Ga5Ge2 (C2/c), (001)-oriented surface; ML-r2SCAN; specific surface energy 0.6 J/m²
La2FeRhTe6 (P-3m1), (01-11)-oriented surface; ML-r2SCAN; specific surface energy 0.3 J/m²
Bi2AsS3 (P-3m1), (0001)-oriented surface; ML-r²SCAN+rVV10; specific surface energy 0.1 J/m²
Na3Ge5TaO14 (P321), (10-11)-oriented surface; ML-r2SCAN; specific surface energy 1.0 J/m²